Machine-learning estimates for materials that may not exist (not simulated directly)

[ML-r2SCAN+rVV10] 1T-TaS2–single-layer PtS2 interface: unrelaxed work of separation = 0.28 J/m²
[ML-r2SCAN+rVV10] P63mc MoN(10-10) on Fm-3m TiC(100) (remark: this method failed a lab check): work of separation = 3.05 J/m²
[ML-PBEsol] cubic Co3LuB (space group Pm-3m, No. 221): shear modulus = 108 GPa
[ML-r²SCAN] tetragonal Pt4Mg8Sr (space group I4/mmm, No. 139), (411) face: work function = 3.41 eV
[ML-r2SCAN+rVV10] amorphous La42Al34Si24 oxide (remark: a learned potential made the glass): Young's modulus = 86 GPa
[ML-r²SCAN] amorphous Ca56La44 oxynitride with 24% N (remark: a learned potential made the glass): static dielectric constant = 21.2
[ML-r2SCAN+rVV10] amorphous GeTeSe (atomic ratio Ge:Te:Se = 28:51:21) (remark: a learned potential made the glass): formation energy = -0.02 eV/atom
[ML-r²SCAN] tetragonal MgSrB2O5 (space group I-4, No. 82): hole mass = 5.5 m_e